Output of a DFT surrogate (not calculations):

C impurity in Ru at T = 600 K
functional: ML-r2SCAN meta-GGA
GB segregation free energy: -1.07 eV

Ta impurity in Pd at T = 750 K
functional: ML-r2SCAN meta-GGA
GB segregation free energy: -0.04 eV